Rough figures, taken from calculations and perturbed at random.

With the approximate r2SCAN functional, the Gibbs free energy of grain boundary segregation for the Ru(Tc) alloy at 600 K works out to 0.09 eV.
In the approximate r2SCAN description of zinc substituted for gallium or indium at the interface between In0.25Ga0.75As and the GaAs(001) substrate (1.56×10¹⁴ per cm²), the energy for Ga-site substitution in the seventh GaAs atomic plane with respect to the main interfacial site is 0.16 eV.
Turning to V_Ni-mediated Ta_Ni diffusion in fcc nickel, the approximate r2SCAN diffusional activation energy amounts to about 1.69 eV.
If approximate r2SCAN is used for V_Zr-mediated Nb_Zr diffusion in monoclinic zirconium dioxide (triply negative), the resulting energy barrier for migration along [0 0 1] is about 4.0 eV.
